Surrogate-model predictions

Ga on Hf's site next to P on Hf's site in HfZrO4 (Pc) (an ordered alloy) was studied in ML-estimated HSE (remark: shallow levels aren't counted), where its (+/2+) double donor level below the conduction band equals 4.99 eV.
A substitutional Al atom complexed with a substitutional Ga atom in diamond (carbon) was studied in ML-HSE (remark: shallow levels aren't counted), where its (0/+) donor level below the conduction band equals 4.56 eV.